These calculated values have been blurred a little, so none is exact

## alpha-quartz SiO2, Mg substituting for Si in the first coordination shell of the Mg-on-Si substitution
approximate HSE06 results
remark: Mg_Si–Mg_Si can rearrange into a lower defect; the host may rearrange around Mg_Si(0)
binding energy (positive if they attract) (Mg_Si(-1) + Mg_Si(0) → Mg_Si–Mg_Si(-1)): 3.03 eV

## silicon, mobile interstitial Hf, q = +1, unpaired electrons: 3
approximate HSE06 results
remark: If the spin changes on the way, to 1 unpaired electrons, the barrier in r2SCAN could be as low as 2.18 eV; If the spin changes on the way, to 1 unpaired electrons, the barrier in HSE06 could be as low as 2.21 eV
long-range migration barrier (in all three dimensions): 2.66 eV

## Hf0.5Zr0.5O2 in hafnia's polar orthorhombic form, with Hf and Zr in alternate (001) planes, La_Hf-Si_Hf pair
approximate HSE06 results
remark: the host may rearrange around La_Hf–Si_Hf(+1); the host may rearrange around La_Hf–Si_Hf(+2)
energy of the +2/+1 transition above the valence band top: 0.07 eV

## polar orthorhombic HfO2, Si_Hf-Y_Hf complex
approximate HSE06 results
remark: the host may rearrange around Si_Hf–Y_Hf(+1); the host may rearrange around Si_Hf–Y_Hf(+2)
transition level below conduction band (+2/+1): 5.97 eV

## SiC, +1 state of W_int, 3C, unpaired electrons: 1
approximate HSE06 results
activation energy for migration (in all three dimensions): 1.97 eV

## zinc-blende ZnS, interstitial Mg [+2]
approximate HSE06 results
rate-limiting migration barrier (in all three dimensions): 0.82 eV

## WSe2, interstitially diffusing Sn, q = +2, bulk 2H
approximate HSE06 results
remark: r2SCAN's barrier changed by -0.26 eV from the smaller supercell to the larger, so it may not be converged in the cell's size
kinetic barrier to long-range diffusion (within the (0 0 1) plane): 1.53 eV

## MgO (Fm-3m), Fe migration by the interstitial mechanism, rock-salt, charge +2, unpaired electrons: 4
approximate r2SCAN results
migration enthalpy (in all three dimensions): 0 eV

## wurtzite GaN, nearest-neighbor pair of Zn at a Ga site and Li on the Ga site
approximate HSE06 results
remark: the host may rearrange around Li_Ga–Zn_Ga(+1); a lower state of Li_Ga–Zn_Ga(+1) may be missing
binding energy evaluated at the valence band's top: 1.45 eV

## diamond-cubic Ge (Fd-3m), substitutional C on the Ge site as a nearest neighbour of As occupying one Ge site
approximate HSE06 results
complex binding energy with E_F at the valence band's top: -0.54 eV

## LaAlO3 (R-3c), Hf in interstitial configuration [+4], rhombohedral
approximate HSE06 results
remark: In r2SCAN a form with the displaced host atom further from the guest, or the host further rearranged, lies up to 0.5 eV below the lowest compact form
diffusion barrier (in all three dimensions): 3.61 eV

## zinc-blende InP, Cd_In-Mg_In complex
approximate HSE06 results
binding energy associated with Cd_In(-1) + Mg_In(-1) + h⁺ → Cd_In–Mg_In(-1): 0.22 eV

## wurtzite AlN (P63mc), Al vacancy
approximate HSE06 results
remark: v_Al can rearrange into a lower defect
thermodynamic 0/-1 level above the valence band: 1.58 eV

## alpha-Al2O3 (R-3c), N on O's site
approximate HSE06 results
transition level above valence band (+3/+2): 1.01 eV

## monoclinic ZrO2, single C atom replacing O directly beside the Sc_Zr substitutional defect
approximate HSE06 results
remark: C_O(+6) may not be converged; the host may rearrange around Sc_Zr(+1)
binding energy at E_F = the host's own trapped hole's level: 0.91 eV

## diamond, Mg at a C site
approximate HSE06 results
ε(0/-1) − E_V: 2.44 eV